CuZnIn2Si3BN8 in Pc / ML-DFT-HSE06 / predicted least direct gap: 2.55 eV
Nb3AgB7 in Cmcm, #63 / ML-DFT-r2SCAN / least unscreened plasma energy over polarisations: 2.95 eV
Ca3Al2P4 in C2/c, #15, aluminum-on-calcium antisite defect (Al_Ca), growth conditions most conducive to defect formation / ML-r2SCAN with HSE06 band edges (remark: further charges may be stable) / formation energy with Fermi level at valence band top (charge 0): 1.85 eV
KCaBeCl5 in C2/c / ML-r2SCAN+rVV10 / volume: 26.1 Å³ per atom